Neural-network predictions.

ML-r²SCAN gives monoclinic Al3 Lu1 Nb2 O11 [Cm] a κL (avg., isotopically pure, 300 K, r2SCAN-BTE) of 5.3 W/m·K.

ML-HSE predicts that Br on S's site in PdS [P42/m] (remark: further charges may be stable) has a transition level ε(+/0) measured from the VBM of 0.81 eV.

ML-r²SCAN+rVV10 predicts that Zn2CdSe2S [P63/mcm] has a formation energy of -0.76 eV atom⁻¹.

an ML model of a dielectric-dependent hybrid + SOC gives the β-Al₀.₇₅In₀.₂₅GaO₃–β-Al₁.₂₅Ga₀.₇₅O₃ heterointerface (substrate: β-Ga₂O₃(001)) (remark: this method failed a lab check) a VBO (β-Al₀.₇₅In₀.₂₅GaO₃ − β-Al₁.₂₅Ga₀.₇₅O₃) of 0.16 eV.

ML-r²SCAN+rVV10 with HSE06 band edges predicts that W(110)/BaF₂(111) (fluorite type) has an n-type Schottky barrier of 2.89 eV.

ML-r²SCAN predicts that monoclinic Mo2 N6 O1 Ra6 [Pm] has an effective mass of a hole (m*h) of 2.08 m₀.

ML-r²SCAN predicts that triclinic O4 P1 Sr2 [P1̄] has an effective mass of a hole (m*h) of 3.8 m₀.

ML-r²SCAN predicts that cubic Gd1 I6 Na1 Rb2 [Fm3̄m] has a bulk modulus B0 of 13.9 GPa.

ML-r²SCAN gives a (110) slab of monoclinic C1 O5 Sm2 [C2/c] (from the bulk band edges) (remark: 4f levels left out) a valence band maximum below the vacuum level of 6.77 eV.

ML-r²SCAN+rVV10 with HSE06 band edges gives cubic Nb₃Sn(110) on an orthorhombic MgTe₂O₅(010) substrate (remark: this method failed a lab check) an n-type Schottky barrier of 1.70 eV.

ML-r²SCAN+rVV10 predicts that glassy Al₂₂Bi₉.₇Hf₆.₉O₆₁.₄ (remark: a learned potential made the glass) has a ρ of 6.25 g/cm³.

ML-r²SCAN+rVV10 gives orthorhombic Ag1 S2 Y1 [Pmn2₁] (remark: without LO-TO splitting) an ω_max(Γ) of 331 cm^-1.

ML-r²SCAN predicts that an isolated Nb solute atom in α-Cr has an enthalpy of solution from the pure element of 0.77 eV.

ML-r²SCAN+rVV10 with HSE06 band edges predicts that cubic CdF₂(110) on cubic SiGe(110) has a VBO (CdF₂ − SiGe) of -5.00 eV.

ML-r²SCAN+rVV10 predicts that a (211) slab of tetragonal Ba1 Sb2 Sn2 [I4/mmm] has a surface energy of 0.42 J/m^2.

ML-r²SCAN gives orthorhombic O7 Ta1 Y3 [Cmcm] a rigidity modulus of 94 GPa.